Surrogate-model predictions

BaNbO3(111) (Pm-3m) deposited on CsAgO(101) (I4/m); ML-estimated r2SCAN+rVV10 (remark: this method failed a lab check: work of separation); work of separation (WoS): 0.9 J m⁻²